LaMnGeO5 (P-1); ML-r2SCAN+U and HSE06; ΣI_IR: 6627 km/mol
rhombohedral Ba2AuAs (R-3m); ML-r2SCAN+rVV10 and r2SCAN; ΣI_IR: 1043 km/mol
CsTh2CuTe2As4 (R3); ML-DFT-r2SCAN; ΣI_IR: 1660 km/mol
triclinic BaAg2Ge4Te3Pb9S13 (P-1); ML-r2SCAN+rVV10 and r2SCAN; ΣI_IR: 11253 km/mol
K2HfSi3O9 (P63/m); ML-DFT-r2SCAN; ΣI_IR: 11474 km/mol
triclinic CaSiTe3 (P-1); ML-r2SCAN+rVV10 and r2SCAN; ΣI_IR: 1328 km/mol
La2AgCsO2Te2 (P-4m2); ML-DFT-r2SCAN; ΣI_IR: 5041 km/mol
Ba2InNbO6 (Fm-3m); ML-DFT-r2SCAN; ΣI_IR: 11456 km/mol
tetragonal Ga2TeF4 (P4/nmm); ML-r2SCAN+rVV10 and r2SCAN; ΣI_IR: 2504 km/mol
orthorhombic Ag2ScF5 (Immm); ML-DFT-r2SCAN; ΣI_IR: 2421 km/mol
tetragonal Ba3Tm2O5F2 (I4/mmm); ML-DFT-r2SCAN; ΣI_IR: 7536 km/mol
rhombohedral Ba3Bi2Te2O4 (R-3m); ML-r2SCAN+rVV10 and r2SCAN; ΣI_IR: 8904 km/mol
SrTiSi3O9 (P-1); ML-DFT-r2SCAN; ΣI_IR: 15054 km/mol
tetragonal BiAl2S4 (P4/nnc); ML-r2SCAN+rVV10 and HSE06; ΣI_IR: 3535 km/mol
triclinic BaGeSe3 (P-1); ML-r2SCAN+rVV10 and r2SCAN; ΣI_IR: 888 km/mol
monoclinic MgSn3B4Pt2O12 (Cc); ML-r2SCAN and HSE06; ΣI_IR: 20172 km/mol
SrGaAlO4 (C2); ML-DFT-r2SCAN; ΣI_IR: 4045 km/mol
Ca9Co3Mo2RuO18 (P1); ML-r2SCAN+U and HSE06; ΣI_IR: 24026 km/mol
Sr2La2Se5 (P-3m1); ML-r2SCAN+rVV10 and r2SCAN; ΣI_IR: 2293 km/mol
LaAsP4 (P21/m); ML-DFT-r2SCAN; ΣI_IR: 754 km/mol
rhombohedral In2(CN2)3 (R-3c); ML-DFT-r2SCAN; ΣI_IR: 14930 km/mol
monoclinic PtSb2S4 (C2/m); ML-r2SCAN+rVV10 and PBEsol+U; ΣI_IR: 2558 km/mol
GeGaVF6 (P312); ML-r2SCAN+U and HSE06; ΣI_IR: 3480 km/mol
CsGdTe2 (P63/mmc); ML-r2SCAN+rVV10 and r2SCAN; ΣI_IR: 583 km/mol
orthorhombic Na2LiGaAsP (Fdd2); ML-DFT-r2SCAN; ΣI_IR: 1829 km/mol
triclinic BaSnTh2O7 (P-1); ML-r2SCAN and HSE06; ΣI_IR: 9673 km/mol
BiMg2TaO6 (R3); ML-DFT-r2SCAN; ΣI_IR: 11128 km/mol
orthorhombic Li2Tl9BiF17 (Immm); ML-DFT-r2SCAN; ΣI_IR: 8332 km/mol
orthorhombic Nd6Gd3In2GaO18 (Imm2); ML-DFT-r2SCAN; ΣI_IR: 23959 km/mol
orthorhombic V2ZnGeTe2S2 (Pmn2_1); ML-DFT-r2SCAN; ΣI_IR: 1649 km/mol
monoclinic Ca2ScSbO6 (P2_1); ML-r2SCAN+U and HSE06; ΣI_IR: 8659 km/mol
Rb2AuBi (Cmcm); ML-r2SCAN+rVV10 and r2SCAN; ΣI_IR: 190 km/mol